Approximate values: calculated results with some random noise added.

Within the approximate hybrid DFT (HSE06) approximation, the transition level below conduction band (+1/0) for Fe_{Ga}–Si_{Ga} in beta-Ga2O3 takes the value 0.60 eV.
The value we adopt for the approximate PBE0 transition level below conduction band (+2/+1) of Sn_{In}–W_{In} in monoclinic InGaZnO4 (P2/m, monoclinic, ordered alloy phase) (remark: at or just beyond a band edge in HSE06) is about 0.38 eV.
Here the transition level below conduction band (+1/0) for S_{O}–Sn_{Si} in alpha-quartz SiO2 is given by approximate hybrid DFT (HSE06) as 5.9 eV.
Method: approximate hybrid DFT (HSE06); property: transition level below conduction band (+2/0); structure: S_{O}–Sn_{Zn} in wurtzite ZnO; value: about 0.22 eV.
Within the approximate hybrid DFT (HSE06) approximation, the transition level below conduction band (-1/-4) for C_{Al}–Ga_{Al} in corundum (Al2O3) (remark: C_Al–Ga_Al(-1) has rearranged away from the named sites; C_Al–Ga_Al(-4) has rearranged away from the named sites; the host may rearrange around C_Al–Ga_Al(-4); C_Al–Ga_Al(-4) may not be converged) takes the value 2.37 eV.
System: Li_{Zn}–V_{In} in monoclinic InGaZnO4 (P2/m, monoclinic, ordered alloy phase) (remark: Li_Zn–v_In(-4) may not be converged; Li_Zn–v_In can rearrange into a lower defect); functional: approximate hybrid DFT (HSE06); transition level below conduction band (-3/-4): about 1.2 eV.
Next is Ta_{Hf}–Zr_{Hf} in polar orthorhombic HfO2 (Pca21, orthorhombic) (remark: some electrons of Ta_Hf–Zr_Hf(-4) may be the host's own), where approximate hybrid DFT (HSE06) puts the transition level below conduction band (-3/-4) at about 0.72 eV.
System: F on O's site in HfO2 (Pca21); functional: approximate hybrid DFT (HSE06); transition level below conduction band (+1/-1): 0.4 eV.
Our approximate hybrid DFT (HSE06) estimate of the transition level below conduction band (-1/-2) for Li_{Ga}–Sc_{Ga} in wurtzite GaN (P63mc, hexagonal) is about 1.62 eV.
The approximate hybrid DFT (HSE06) transition level below conduction band (0/-2) for Ca on Hf's site next to Zr on Hf's site in monoclinic HfO2 (P21/c) (remark: the host may rearrange around Ca_Hf–Zr_Hf(0)) is 4.0 eV.
With exchange and correlation described by approximate hybrid DFT (HSE06), the transition level below conduction band (0/-2) for C_{O}–C_{O} in monoclinic ZrO2 (P21/c, monoclinic) (remark: a level of C_O–C_O may be missing) is about 0.84 eV.
Within approximate hybrid DFT (HSE06), the transition level below conduction band (+2/+1) for In_{Ga}–O_{i} in β-Ga2O3 (C2/m, monoclinic) (remark: the host may rearrange around In_Ga–O_i(+2)) comes to about 3.46 eV.
The transition level below conduction band (0/-1) that approximate hybrid DFT (HSE06) assigns to Pt_{Si}–H_{i} in c-Si is about 0.1 eV.
This section concerns Al_{Si}–Ti_{Hf} in hafnon (HfSiO4), whose transition level below conduction band (-2/-3) in approximate hybrid DFT (HSE06) is about -0.17 eV.
The approximate hybrid DFT (HSE06) functional places the transition level below conduction band (+2/0) for a N_{O} center in c-In2O3 at about 1.23 eV.
The entry for Cl_{O}–V_{O} in monoclinic ZrO2 (P21/c, monoclinic) (remark: Cl_O–v_O(+5) may not be converged) records the approximate hybrid DFT (HSE06) transition level below conduction band (+5/+3) as about 4.92 eV.
